ML estimates for materials that may not exist:

When the GaF3(10-14)/CsBr(110) heterojunction is calculated with ML-r²SCAN+rVV10 with HSE06 band edges, the hole barrier from GaF3 into CsBr is -4.88 eV.